Q: What does ML-r²SCAN+U give for triclinic Ti6O11F (space group P1, no. 1)?
A: The shear modulus of elasticity is 92 GPa.